Predictions of a model fitted to DFT for materials that may not exist:

Calculations on VRu (Cmmm) with ML-DFT (r2SCAN) yield a maximum plasma frequency of 5.12 eV.

Calculations on Ti3ZnIn2 (P4/mmm) with ML-DFT (r2SCAN) yield a P-wave velocity V_P of 5.33 km/s.

With ML-DFT (r2SCAN), we obtain for ScPtMgAl4 (P4/mmm) (remark: probably metallic, and in good metals electrons carry most of the heat) a κ_L,min of 1.06 W/(m·K).

With ML-DFT (r2SCAN), we obtain for Mg2ZrRh2 (Cmmm) a crystallographic density D_x of 6.26 g/cm3.

Calculations on C12H19O4P (P21) with ML-r2SCAN+rVV10 shifted to the HSE06 gap yield a static refractive index n(0) of 1.63.

Calculations on calcium molybdate (Pmn21) with ML-hybrid DFT (HSE06) yield an estimated lowest direct bandgap of 5.24 eV.

With ML-HSE06, of the electrons alone, at long wavelengths, we obtain for Bi2Ge3O9 (P63/m) a birefringence of 0.039.

With ML-DFT (r2SCAN), we obtain for a neutral Sc vacancy in ScRhO3 (Pnma) (Sc-rich) a change in net magnetic moment of 1.95 μ_B.